Machine-learning estimates, not calculations

cubic CdSe(100) on top of cubic GaSb(100) by ML-r²SCAN+rVV10 → separation work 1.04 J m⁻²
B2 YbIn(100) on top of cubic LaZn(111) by ML-r²SCAN+rVV10 → separation work 2.2 J m⁻²
Pnma BiCuS2(100) on Fd-3m Ge(111) by ML-r²SCAN+rVV10 → separation work 1.6 J m⁻²
CrSi2-type NbGe2(0001) on top of tetragonal Ta2Si(112) by ML-r²SCAN+rVV10 → separation work 3.8 J m⁻²